Machine-learning estimates, not calculations

rhombohedral Al2O3 (11-23)/Ca3BN3 (110) interface / ML-predicted r2SCAN+rVV10 / work of separation W_sep 1.92 J/m^2
Nb3Te (110)/tetragonal ZrO2 (001) interface / ML-predicted r2SCAN+rVV10 (remark: this method failed a lab check: work of separation) / work of separation W_sep 2.25 J/m^2
PdCu3 (100)/LaRh (010) interface / ML-predicted r2SCAN+rVV10 / work of separation W_sep 2.47 J/m^2
Hf (10-10)/NdSb (100) interface / ML-predicted r2SCAN+rVV10 / work of separation W_sep 2.03 J/m^2
AuSn4 (010)/PrCd (111) interface / ML-predicted r2SCAN+rVV10 / work of separation W_sep 2.17 J/m^2
Fm-3m Ni(110) on Ia-3 AgSbF6(110) / ML-predicted r2SCAN+rVV10 (remark: this method failed a lab check: work of separation) / work of separation W_sep 1.29 J/m^2
Ru5Si3 (100)/FeCo (110) interface / ML-predicted r2SCAN+rVV10 / work of separation W_sep 4.26 J/m^2
TiAl (001)/WC (11-20) interface / ML-predicted r2SCAN+rVV10 / work of separation W_sep 5.71 J/m^2
WN (0001)/SrMg (111) interface / ML-predicted r2SCAN+rVV10 / work of separation W_sep 4 J/m^2
P4/mmm PdHg(110) on I4/mmm TiAl3(001) / ML-predicted r2SCAN+rVV10 / work of separation W_sep 2.82 J/m^2
K (110) coating on MoN (10−10) / ML-predicted r2SCAN+rVV10 (remark: this method has passed no lab check, and failed one on pairs that react) / work of separation W_sep 1.04 J/m^2
TaSb2 (20-1)/Ta2N (11-2-1) interface / ML-predicted r2SCAN+rVV10 / work of separation W_sep 2.6 J/m^2
Pnma YCrO3(001) on Pm-3m RbCaF3(110) / ML-predicted r2SCAN+rVV10 / work of separation W_sep 1.29 J/m^2
LaPt2 (111)/Mg2PN3 (100) interface / ML-predicted r2SCAN+rVV10 (remark: this method failed a lab check: work of separation) / work of separation W_sep 1.78 J/m^2
Fddd TiSi2(010) on P3121 GeO2(10-11) / ML-predicted r2SCAN+rVV10 (remark: this method failed a lab check: work of separation) / work of separation W_sep 1.69 J/m^2
BiPO4 (10-10)/InSb (110) interface / ML-predicted r2SCAN+rVV10 / work of separation W_sep 0.4 J/m^2
Cr5B3 (001)/CuCl (110) interface / ML-predicted r2SCAN+rVV10 (remark: this method failed a lab check: work of separation) / work of separation W_sep 2.49 J/m^2
RuAl2 (111)/ScPO4 (110) interface / ML-predicted r2SCAN+rVV10 / work of separation W_sep 0.93 J/m^2
Cmcm DyCl3(010) on R-3m Bi2Te2S(0001) / ML-predicted r2SCAN+rVV10 / work of separation W_sep 0.19 J/m^2
TiSi (110)/RbLuO2 (10-14) interface / ML-predicted r2SCAN+rVV10 (remark: this method failed a lab check: work of separation) / work of separation W_sep 1.23 J/m^2
LiPd (0001)/GdVO4 (100) interface / ML-predicted r2SCAN+rVV10 (remark: this method failed a lab check: work of separation) / work of separation W_sep 1.99 J/m^2
Pm-3m Pd3Sn(100) on R-3m SrCN2(01-12) / ML-predicted r2SCAN+rVV10 (remark: this method failed a lab check: work of separation) / work of separation W_sep 0.96 J/m^2
Cmcm ScSi(001) on R-3m PtCoO2(0001) / ML-predicted r2SCAN+rVV10 / work of separation W_sep 5.67 J/m^2
Pm-3m ZrIr3(100) on Pm-3m TiRu(100) / ML-predicted r2SCAN+rVV10 / work of separation W_sep 6.16 J/m^2